Approximate values: calculated results with some random noise added.

Checked the approximate HSE06 energy at the top of the highest solute-atom jump for In migration by the vacancy mechanism in HfO2 (Pca21, polar orthorhombic, on Hf's site, paired with a vacancy of Hf, charge -5) (remark: The guest and the vacancy have formal charges of one sign, so they may repel, and be kept together only by the definition; The r2SCAN search in 96 sites also met a path whose top is at only about 2.2 eV) and got 3.5 eV.
Using approximate r2SCAN+rVV10, we find that the work of separation for Fe(110) on top of Ni<sub>2</sub>Si(210) (Co2Si type) is 4.6 J/m².
Using approximate r²SCAN, we find that the migration barrier within the (0 0 1) plane for migration of the gallium interstitial in tungsten sulfide WS<sub>2</sub> (P6<sub>3</sub>/mmc, bulk 2H, +1 charge state) (remark: r2SCAN's barrier changed by -0.15 eV from the smaller supercell to the larger, so it may not be converged in the cell's size) is 1.5 eV.
The approximate HSE06 result for the (+1/0) charge transition level above the VBM of the (Cl<sub>C</sub>–P<sub>Si</sub>) defect complex in 4H-SiC is 2.88 eV.
With exchange and correlation described by approximate HSE06, the valence band offset ΔE<sub>v</sub> (positive if lower in Si) for the interface of Si<sub>0.5</sub>Ge<sub>0.5</sub> grown on (001) silicon (remark: the alloy is an ordered stand-in) is 0.3 eV.
For a SrVO<sub>3</sub>/4H-SiC(000-1) Schottky contact (remark: this method failed its lab check), the approximate r2SCAN with HSE06 band edges φ<sub>Bn</sub> is 2.2 eV.
For the lowest obtained energy ΔE<sub>min</sub> at 5.03 Å defect spacing and charge +2, measured from the closest-pair configuration of the (F<sub>O</sub>–F<sub>O</sub>) defect complex in baddeleyite (ZrO<sub>2</sub>), approximate r²SCAN yields 0.00 eV.
Approximate r²SCAN predicts the migration barrier within the (0 0 1) plane for Fe migration by the interstitial mechanism in WSe2 (P63/mmc, bulk 2H, charge +1, unpaired electrons: 3) to be 0.70 eV.
If you need the segregation energy relative to the bulk for S for Si in plane 4 (site 6, with 4 Si as neighbours) at a contact of amorphous Ti0.50Si0.50 on Si, wide sample 8, approximate r2SCAN (VASP, relaxed, force limit: 0.01) gives -1.45 eV.
With exchange and correlation described by approximate r2SCAN+rVV10 with HSE06 band edges, the φ<sub>Bn</sub> for Fm-3m TaN(100) on F-43m BAs(100) (remark: this method failed a lab check: a barrier's change between two metals on one substrate) is 2.1 eV.
The approximate PBE0 value of the E<sub>b</sub> (S<sub>N</sub><sup>•</sup> + Zr<sub>Al</sub><sup>•</sup> ⇌ (S<sub>N</sub>–Zr<sub>Al</sub>)<sup>••</sup>, energy released on pairing) for the (S<sub>N</sub>–Zr<sub>Al</sub>) defect complex in wurtzite AlN is -0.5 eV.
For BiTeI/BiTeCl bilayer (remark: this method failed a lab check: barrier for holes), the approximate r2SCAN+rVV10 with HSE06 band edges valence band offset ΔE<sub>v</sub> (positive if lower in BiTeI) is -0.82 eV.
In this work, the 3D migration barrier for migration of the hydrogen interstitial in SiC (F-43m, 3C, +1 charge state) at the approximate r²SCAN level is about 0.78 eV.
